Machine-learning estimates, not calculations

Compound  Case  Method  Association energy (EF at midgap, positive = bound) [eV]
ferroelectric orthorhombic hafnium(IV) oxide  complex of an interstitial Ni atom and Si at the O position  estimated HSE06  1.35